CsPbBr3(010) [Pnma] with a MnO2(110) [P42/mnm] overlayer | ML-r²SCAN+rVV10 with HSE06 band edges | ΔEc (MnO2 relative to CsPbBr3): -1.63 eV
SrBi2O4(100) [C2/m] with a GeO2(100) [P42/mnm] overlayer | ML-r²SCAN+rVV10 with HSE06 band edges | ΔEc (GeO2 relative to SrBi2O4): -2.93 eV
CdSe(11-20) [P63mc] with a CuCl(110) [F-43m] overlayer | ML-r²SCAN+rVV10 with HSE06 band edges | ΔEc (CuCl relative to CdSe): 1.38 eV
Cu2MgSiSe4(010) [Pmn21] with a CdTe(110) [F-43m] overlayer | ML-r²SCAN+rVV10 with HSE06 band edges | ΔEc (CdTe relative to Cu2MgSiSe4): -0.74 eV
Pbca HfO2(010) on P-3m1 La2O3(0001), fit 2 | ML-r²SCAN+rVV10 with HSE06 band edges | ΔEc (HfO2 relative to La2O3): -0.01 eV
I222 Ag2BaSnS4(001) on P21/c Mg3P2O8(011) | ML-r²SCAN+rVV10 with HSE06 band edges | ΔEc (Ag2BaSnS4 relative to Mg3P2O8): -2.28 eV
InP(111)A [F-43m] with an Y3Al5O12(110) [Ia-3d] overlayer, coincidence cell 2 | ML-r²SCAN+rVV10 with HSE06 band edges | ΔEc (Y3Al5O12 relative to InP): 1.80 eV
BaMg2Sb2(0001) [P-3m1] with a SiS2(100) [Ibam] overlayer | ML-r²SCAN+rVV10 with HSE06 band edges | ΔEc (SiS2 relative to BaMg2Sb2): -0.47 eV